Machine-learning estimates, not calculations

The complex formed by O-site Te and Si-site Zn in α-quartz SiO₂ in P3₂21, No. 154 was studied in ML-estimated hybrid DFT (HSE06) (remark: shallow levels aren't counted), where its transition level below conduction band (-1/-2) equals 2.89 eV. The complex formed by Al-site K and Ni at an interstitial site in θ-Al₂O₃ in C2/m, No. 12 was studied in ML-hybrid DFT (HSE06) (remark: shallow levels aren't counted), where its transition level below conduction band (+2/+1) equals 5.58 eV.